# Approximate values from a learned model for possibly hypothetical materials

With ML-r2SCAN+rVV10 with HSE06 band edges, we obtain for Ir(001) on a PbWO4(001) (scheelite structure) substrate an electron barrier of 2.06 eV.

With ML-r2SCAN+rVV10 with HSE06 band edges, we obtain for Pt3Sn(111) on Zr-ended SrZrO3(101) (orthorhombic perovskite structure) an electron barrier of 2.62 eV.

With ML-r2SCAN+rVV10 with HSE06 band edges, we obtain for Bi(0001) on Si3N4(10−10) (β-silicon nitride structure) an electron barrier of 3.46 eV.

With ML-r2SCAN+rVV10 with HSE06 band edges, we obtain for W(110) on Cu2O(111) (cuprite structure) an electron barrier of 1.02 eV.

Calculations on Ta(110) on a WO3(−101) (monoclinic tungsten trioxide structure) substrate with ML-r2SCAN+rVV10 with HSE06 band edges yield an electron barrier of -0.14 eV.

Calculations on Pt(001) on NaCl(001) (rock salt structure) with ML-r2SCAN+rVV10 with HSE06 band edges yield an electron barrier of 3.37 eV.

Calculations on Ru(0001) on a NaF(001) (rock salt structure) substrate with ML-r2SCAN+rVV10 with HSE06 band edges yield an electron barrier of 4.35 eV.

Calculations on Ir(111) on a SrO-terminated SrTiO3(001) (cubic perovskite structure) substrate with ML-r2SCAN+rVV10 with HSE06 band edges yield an electron barrier of 1.84 eV.

Calculations on W(110) on SnO2(100) (rutile structure) with ML-r2SCAN+rVV10 with HSE06 band edges yield an electron barrier of -0.46 eV.

With ML-r2SCAN+rVV10 with HSE06 band edges, we obtain for Al(111) on an YF3(001) (β-YF3 structure) substrate an electron barrier of 3.35 eV.

With ML-r2SCAN+rVV10 with HSE06 band edges, we obtain for Pd(111) on a SnO(001) (litharge structure) substrate an electron barrier of -0.07 eV.

Calculations on In(101) on a GeO2(0001) (quartz structure) substrate with ML-r2SCAN+rVV10 with HSE06 band edges yield an electron barrier of 0.19 eV.

With ML-r2SCAN+rVV10 with HSE06 band edges, we obtain for Cd(0001) on a BeO(11−20) (wurtzite structure) substrate an electron barrier of 4.54 eV.

With ML-r2SCAN+rVV10 with HSE06 band edges, we obtain for Cu(111) on a CaZrO3(001) (orthorhombic perovskite structure) substrate an electron barrier of 1.91 eV.

Calculations on Ni(111) on YAlO3(100) (orthorhombic perovskite structure) with ML-r2SCAN+rVV10 with HSE06 band edges yield an electron barrier of 3.39 eV.

With ML-r2SCAN+rVV10 with HSE06 band edges, we obtain for CoAl(110) on a BaF2(111) (fluorite structure) substrate an electron barrier of 3.04 eV.

Calculations on CoAl(110) on a MgAl2O4(001) (spinel structure) substrate with ML-r2SCAN+rVV10 with HSE06 band edges yield an electron barrier of 3.35 eV.

Calculations on Fe(110) on a LiF(001) (rock salt structure) substrate with ML-r2SCAN+rVV10 with HSE06 band edges yield an electron barrier of 5.75 eV.

Calculations on Ni(111) on an Al2SiO5(101) (andalusite structure) substrate with ML-r2SCAN+rVV10 with HSE06 band edges yield an electron barrier of 2.99 eV.

Calculations on CuPd(110) on LiTaO3(11−20) (lithium niobate structure) with ML-r2SCAN+rVV10 with HSE06 band edges yield an electron barrier of 1.70 eV.

With ML-r2SCAN+rVV10 with HSE06 band edges, we obtain for Na(110) on a TiO2(101) (rutile structure) substrate an electron barrier of 0.20 eV.

Calculations on Ni(001) on a LaOBr(001) (matlockite structure) substrate with ML-r2SCAN+rVV10 with HSE06 band edges yield an electron barrier of 1.42 eV.

Calculations on Rh(001) on a Li2O(110) (antifluorite structure) substrate with ML-r2SCAN+rVV10 with HSE06 band edges yield an electron barrier of 3.74 eV.

With ML-r2SCAN+rVV10 with HSE06 band edges, we obtain for W(110) on a Li2CO3(001) (zabuyelite structure) substrate an electron barrier of 3.71 eV.